Rough figures, taken from calculations and perturbed at random.

System: the Ta(S) alloy at 450 K; functional: approximate r2SCAN meta-GGA; free energy of grain boundary segregation: -3.9 eV.
What does approximate r2SCAN meta-GGA give for the free energy of grain boundary segregation of the Ir(W) alloy at 600 K? -0.34 eV.
Estimated free energy of grain boundary segregation for Mo in Co at 400 K (approximate r2SCAN meta-GGA): -0.30 eV.
The free energy of grain boundary segregation for the Ir(Ti) alloy at 450 K, according to approximate r2SCAN meta-GGA, is about -0.3 eV.
The free energy of grain boundary segregation that approximate r2SCAN meta-GGA assigns to nitrogen in silver at 400 K is about -0.17 eV.
When the Ir(Sb) alloy at 750 K is treated with approximate r2SCAN meta-GGA, the free energy of grain boundary segregation is about -1.20 eV.
For the Ir(Au) alloy at 800 K, the free energy of grain boundary segregation expected from approximate r2SCAN meta-GGA is -0.7 eV.
The free energy of grain boundary segregation for the Co(P) alloy at 400 K, according to approximate r2SCAN meta-GGA, is -1.1 eV.
If you need the free energy of grain boundary segregation for the Co(Zr) alloy at 450 K, approximate r2SCAN meta-GGA gives -1.16 eV.
System: the Al(Sc) alloy at 600 K; functional: approximate r2SCAN meta-GGA; free energy of grain boundary segregation: -0.5 eV.
For the W(Zn) alloy at 750 K, the free energy of grain boundary segregation expected from approximate r2SCAN meta-GGA is -0.7 eV.
Approximate r2SCAN meta-GGA | Tl in Pd at 400 K | free energy of grain boundary segregation | about -0.24 eV
For the Ir(Co) alloy at 500 K, approximate r2SCAN meta-GGA gives the free energy of grain boundary segregation as about -0.24 eV.
For the Ru(Sn) alloy at 450 K, approximate r2SCAN meta-GGA gives the free energy of grain boundary segregation as about -0.79 eV.
With the approximate r2SCAN meta-GGA functional, the free energy of grain boundary segregation for the Ag(Ir) alloy at 550 K works out to -0.10 eV.
The approximate r2SCAN meta-GGA free energy of grain boundary segregation for Na in hcp Co at 600 K is -0.4 eV.
Checked the approximate r2SCAN meta-GGA free energy of grain boundary segregation for vanadium in hcp Co at 850 K and got about 0.2 eV.
Property: free energy of grain boundary segregation; system: the Mo(I) alloy at 600 K; approximate r2SCAN meta-GGA value: -1.7 eV.
